Estimates, from a fitted model

For each compound: ML-estimated band gap [eV]; ML-estimated Debye temperature [K]; ML-estimated temperature of fusion [kelvin]
Ag2ZnO2 1.76, 220, 1135
Mg1.55CaZn0.45N2 2.85, 590, 1623
Cs3Nb9(WO8)4 2.05, 400, 1740
Sr3Te4 1.28, 180, 1455
InSnAsSe0.98S0.02 0.43, 190, 959
TaNS 1.50, 330, 1928
Cs2Zr0.2Hf0.8Br6 3.84, 120, 1103
CP2 1.68, 490, 867
KCaRhF6 3.26, 320, 1128
orthorhombic Tl2Te0.92Se0.08S3 [Pnma, no. 62] 1.57, 140, 690
Ba2MgS3 3.62, 270, 1736
EuAl2Se4 2.78, 230, 1477
Cs3.96K0.04HgSe4HO0.5 1.77, 110, 737
Bi0.6Pr1.4SeI2O11 3.74, 260, 1073
tetragonal Zn4Ga4SiSe12 [P-42_1c, no. 114] 2.53, 250, 1273
Cd2Os0.6Bi1.4O7 1.47, 280, 1128
RbTl3S5 1.74, 150, 708
KB3As2S10 2.75, 230, 701
Li5Al2TlFe2O10 2.48, 530, 1393
AlAs0.3Sb0.7 1.63, 320, 1384
Sn2SbI3O2 1.74, 150, 732
Ag2Ge3Se2O5 2.49, 230, 995
MgMnSnS4 1.92, 310, 1278
SrLi2GeSe4 2.54, 240, 1217
rhombohedral BaAl1.96Ga0.04P2O7 [R32, no. 155] 6.42, 390, 1578
Sn0.3Ge0.7S2 3.06, 220, 1000
orthorhombic KSc(SO3)2 [Pnma, no. 62] 5.66, 350, 1024
BiSCl0.15Br0.85 1.88, 150, 783
Al1.94Ga0.06O3 8.43, 980, 2095
GdCuO2 3.58, 300, 2073
Cu0.2Co0.8TaN2 0.91, 440, 1754
Yb4Ti(SO)4 1.46, 310, 1836